Surrogate-model predictions

## c-Si, complex formed by a silicon vacancy and the sodium interstitial
ML-predicted hybrid DFT (HSE06) results
remark: shallow levels aren't counted
transition level ε(0/−) measured down from the CBM: 0.45 eV